# Output of a DFT surrogate for materials that may not exist (not simulated directly)

1L MoSSe (S side down)/Mo (100) interface | ML-r2SCAN+rVV10 with HSE06 band edges (remark: this method failed a lab check) | electron barrier: 0.71 eV